Rough figures, taken from calculations and perturbed at random

| crystal | system | theory | result |
|---|---|---|---|
| monoclinic HfO2 | (C(O) + F(O)) complex | approximate HSE06 | (+4/+2) thermodynamic transition level below the conduction band edge 2.86 eV |
| 2H-AlN | (Hf(Al) + Zr(Al)) complex | approximate HSE06 | (0/-1) thermodynamic transition level below the conduction band edge 1.11 eV |